Surrogate-model predictions

{"formula": "zinc-blende SiGe", "case": "C substituting for Si next to Pt substituting for Ge, an ordered alloy", "xc": "ML-predicted HSE06", "reaction energy gain for C_Si(0) + Pt_Ge(0) → C_Si–Pt_Ge(0) [eV]": 0.51}
{"formula": "zinc-blende ZnS", "case": "complex of Be replacing a Zn atom and a F_i interstitial", "xc": "ML-estimated HSE06", "binding energy for E_F pinned at the conduction band's bottom [eV]": 0.14}
{"formula": "C", "sg": "Fd-3m", "case": "Mg substituting for C immediately neighbouring the In_C substitutional defect", "xc": "ML-predicted HSE06", "neutral binding energy [eV]": 6.53}
{"formula": "In0.5Ga0.5As, with In and Ga in alternate (001) planes (the real alloy is mostly random)", "case": "substitutional Te on the As site and the Ta_Ga substitutional defect on neighbouring sites", "xc": "estimated HSE06", "remark": "shallow levels aren't counted", "position of the +2/+1 level above the VBM [eV]": 0.15}
{"formula": "zinc-blende AlAs", "sg": "F-43m", "case": "Cl at a site normally held by As and the Al vacancy side by side", "xc": "ML-HSE06", "association energy for Cl_As(+2) + v_Al(-2) → Cl_As–v_Al(0) [eV]": 2.62}
{"formula": "NiSi2", "case": "Zn(Si) diffusing via V(Si), fluorite-type", "xc": "estimated r2SCAN", "migration barrier [eV]": 1.98}
{"formula": "rhombohedral LaAlO3", "case": "Mn in place of one Al atom next to a Mn_Al substitution", "xc": "ML-predicted HSE06", "remark": "shallow levels aren't counted", "transition level above valence band (+1/0) [eV]": 1.77}
{"formula": "2H-WSe2", "sg": "P63/mmc", "case": "one K atom in place of a host W atom in the first coordination shell of substitutional Hf on the W site", "xc": "ML-HSE06", "remark": "shallow levels aren't counted", "transition level above valence band (-1/-2) [eV]": 0.88}
{"formula": "ZrO2", "sg": "P42/nmc", "case": "S_O bound to a nearest-neighbour O vacancy, q = +2, tetragonal", "xc": "estimated HSE06", "rate-limiting migration barrier [eV]": 2.06}
{"formula": "bulk 2H-MoS2", "case": "S_i defect adjacent to the Zn-on-Mo substitution", "xc": "surrogate HSE06", "energy released by the reaction Zn_Mo(0) + S_i(0) → Zn_Mo–S_i(0) [eV]": 2.2}
{"formula": "diamond cubic Si", "case": "interstitial Li next to interstitial Li", "xc": "surrogate HSE06", "binding energy of the complex formed via Li_i(+1) + Li_i(+1) + 2 e⁻ → Li_i–Li_i(0) [eV]": -0.03}
{"formula": "3C-SiC", "case": "Y on C moving with a neighbouring V_C [+3]", "xc": "estimated r2SCAN", "long-range migration barrier [eV]": 5.36}
{"formula": "antiferrodistortive SrTiO3", "case": "Nb on the Sr sublattice with a single Ge atom replacing Ti as its nearest neighbour", "xc": "estimated HSE06", "remark": "shallow levels aren't counted", "CBM-referenced depth of ε(+2/+1) [eV]": 0.59}
{"formula": "crystalline InGaZnO4, with Ga and Zn ordered in rows", "case": "complex of beryllium at an indium site and zinc on the gallium site", "xc": "ML-HSE06", "binding energy associated with Be_In(0) + Zn_Ga(0) → Be_In–Zn_Ga(0) [eV]": 0.49}
{"formula": "α-quartz SiO2", "case": "O atom at an interstitial site beside I at an O site", "xc": "ML-HSE06", "binding energy of the complex formed via I_O(+1) + O_i(0) → I_O–O_i(+1) [eV]": 2.3}
{"formula": "zinc-blende GaAs", "case": "Sr_Ga with a neighbouring V_Ga [-4]", "xc": "ML-r2SCAN", "migration energy [eV]": 2.38}
{"formula": "Al2O3", "case": "+1 state of Pt in interstitial configuration, corundum", "xc": "ML-HSE06", "activation energy for migration [eV]": 1.87}
{"formula": "garnet Y3Al5O12", "case": "Co on interstitial sites in the +2 charge state", "xc": "ML-estimated r2SCAN", "long-range migration barrier [eV]": 0.66}
{"formula": "β-Ga2O3", "case": "C on O's site next to interstitial O", "xc": "surrogate HSE06", "binding energy (positive if they attract) (Fermi level at the conduction band's bottom) [eV]": 0.32}
{"formula": "wurtzite AlN", "sg": "P63mc", "case": "Ca at an Al site next to Mn replacing an Al atom", "xc": "ML-estimated HSE06", "remark": "shallow levels aren't counted", "thermodynamic -1/-2 level above the valence band [eV]": 3.11}
{"formula": "hafnon (HfSiO4)", "case": "titanium in place of one hafnium atom beside a Nb_Si substitution", "xc": "surrogate HSE06", "remark": "shallow levels aren't counted", "+1/0 ionization level above the VBM [eV]": 3.27}
{"formula": "monoclinic HfO2", "case": "complex of Sn in place of one Hf atom and a Cr_i interstitial", "xc": "ML-estimated HSE06", "equilibrium binding energy at the host's own trapped hole's level [eV]": 0.22}
{"formula": "wurtzite GaN", "case": "Sn-on-Ga substitution with interstitial Mn as its nearest neighbour", "xc": "estimated HSE06", "neutral-state association energy [eV]": 0.1}
{"formula": "zircon, ZrSiO4", "case": "Ti_Zr-Si_i pair", "xc": "surrogate HSE06", "binding energy for Ti_Zr(-1) + Si_i(+4) → Ti_Zr–Si_i(+3) [eV]": 3.25}